SrH2U2O8 [No. 14] was studied in ML-r2SCAN, where its bulk modulus equals 65 GPa. MnPd4Au8 [No. 139] was studied in ML-r2SCAN, where its bulk modulus equals 154 GPa. Within ML-r2SCAN, Sm3O3(PO4) [No. 12] is found to have a bulk modulus of 121 GPa. Sm18Ge4As17 [No. 166] was studied in ML-r2SCAN, where its bulk modulus equals 77 GPa. Within ML-r2SCAN, Zn3PON3 [No. 12] is found to have a bulk modulus of 162 GPa. Ti14In2Ga2C5 [Pmma] was studied in ML-r2SCAN, where its bulk modulus equals 147 GPa. Within ML-r2SCAN, Al8Si [No. 139] is found to have a bulk modulus of 93 GPa. CaPt2B [No. 180] was studied in ML-r2SCAN, where its bulk modulus equals 140 GPa. Within ML-r2SCAN+rVV10, Y3Pd2Au3 [No. 123] is found to have a bulk modulus of 110 GPa. Within ML-r2SCAN, LaMg6Ir2 [P4/mmm] is found to have a bulk modulus of 63 GPa. Zr3BiTe [No. 11] was studied in ML-r2SCAN, where its bulk modulus equals 84 GPa. Within ML-r2SCAN+rVV10, RbPb5GaO12 [No. 12] is found to have a bulk modulus of 69 GPa. Within ML-r2SCAN+rVV10, silver(I) cyanate (AgOCN) [No. 11] is found to have a bulk modulus of 29.2 GPa. CsTi3O6 [Immm] was studied in ML-r2SCAN+rVV10, where its bulk modulus equals 80 GPa. TiCoGa4Al [No. 123] was studied in ML-r2SCAN, where its bulk modulus equals 121 GPa. Within ML-r2SCAN+U, Al7Hf8IN32 [Cm] is found to have a bulk modulus of 141 GPa. FrNa2MgTaHgSe6 [No. 1] was studied in ML-r2SCAN+rVV10, where its bulk modulus equals 18.1 GPa. Within ML-r2SCAN, SrMnN4 [No. 55] is found to have a bulk modulus of 64 GPa. Within ML-r2SCAN+rVV10, K2Fe3Sb3 [No. 193] is found to have a bulk modulus of 31.8 GPa. Within ML-r2SCAN, Li7CuSi24Ni7Au [Pnma] is found to have a bulk modulus of 111 GPa. Mg4Sb2O [I4/mmm] was studied in ML-r2SCAN+rVV10, where its bulk modulus equals 67 GPa. YSbSe3 [No. 36] was studied in ML-r2SCAN+rVV10, where its bulk modulus equals 30.3 GPa. Within ML-r2SCAN, Ni5GeP [No. 123] is found to have a bulk modulus of 210 GPa. VPdAsO [No. 129] was studied in ML-r2SCAN, where its bulk modulus equals 107 GPa.